Machine-learning estimates, not calculations

F$\bar{4}$3m ScNiSb(100) covered by Pm$\bar{3}$n Cr$_{3}$Si(100) by ML-r²SCAN+rVV10 (remark: this method failed a lab check: work of separation) => work of separation 3.26 J/m²
Pm$\bar{3}$m HfIr$_{3}$(100) covered by Pm$\bar{3}$m CoGa(110) by ML-r²SCAN+rVV10 => work of separation 4.62 J/m²
Hf(0001) on TiSi2(111) (C49 structure) by ML-r²SCAN+rVV10 (remark: this method has passed no lab check, and failed one on pairs that react) => work of separation 3.79 J/m²
I4$_{1}$/a BaWO$_{4}$(001) covered by Pm$\bar{3}$m FeNi$_{3}$(100) by ML-r²SCAN+rVV10 (remark: this method failed a lab check: work of separation) => work of separation 1.11 J/m²
P6$_{3}$/mmc Ru(10$\bar{1}$1) covered by P$\bar{6}$m2 TaN(10$\bar{1}$0) by ML-r²SCAN+rVV10 => work of separation 2.96 J/m²
I41/amd Sn(110) on P42/nmc ZrO2(001) by ML-r²SCAN+rVV10 (remark: this method failed a lab check: work of separation) => work of separation 0.46 J/m²
Fm-3m HfC(100) on Pm-3m FeNi3(100) by ML-r²SCAN+rVV10 => work of separation 3.1 J/m²
V(110)/TiC(001) by ML-r²SCAN+rVV10 (remark: this method has passed no lab check, and failed one on pairs that react) => work of separation 4.33 J/m²